Rough figures, taken from calculations and perturbed at random

| crystal | system | theory | remark | binding energy (positive if they attract) (Fermi level at the conduction band's bottom) [eV] |
|---|---|---|---|---|
| 4H-CSi | beryllium–fluorine complex (Be_Si–F_i) | approximate hybrid DFT (HSE06) | Be_Si–F_i can rearrange into a lower defect | -1.04 |